{"compound": "ZrC (zirconium monocarbide)", "space_group": "Fm-3m, no. 225", "system": "neutral vacant C site (VC), C-rich", "method": "ML-DFT-r2SCAN", "formation energy [eV]": 1.10}
{"compound": "S2 Se2 Sn1 Sr2", "space_group": "Ama2, no. 40", "system": "neutral vacant S site (VS), S-rich", "method": "ML-DFT-r2SCAN", "formation energy [eV]": 2.00}
{"compound": "BaCa3V8O24", "space_group": "Pnc2", "system": "neutral V vacancy, V-rich", "method": "ML-r2SCAN+U", "formation energy [eV]": 10.54}
{"compound": "Ag1 Ho1 Mg1", "space_group": "P-62m, no. 189", "system": "neutral vacant Ho site (VHo), Ho-rich", "method": "ML-DFT-r2SCAN", "formation energy [eV]": 2.43}
{"compound": "Ir3 Mg4 O14 Pt1", "space_group": "Pmna, no. 53", "system": "neutral vacant O site (VO), O-rich", "method": "ML-DFT-r2SCAN", "formation energy [eV]": 1.25}
{"compound": "Ge1 La1 Ni2 Sb1", "space_group": "P4/nmm, no. 129", "system": "neutral vacant Ge site (VGe), Ge-rich", "method": "ML-DFT-r2SCAN", "formation energy [eV]": 1.88}
{"compound": "C13H28N2O13", "space_group": "P1, no. 1", "system": "neutral vacant O site (VO), O-rich", "method": "ML-DFT-r2SCAN", "formation energy [eV]": 2.71}
{"compound": "Ag1 Cd2 In2 Li1 S8 Zn2", "space_group": "I-42m, no. 121", "system": "neutral vacant S site (VS), S-rich", "method": "ML-DFT-r2SCAN", "formation energy [eV]": 2.36}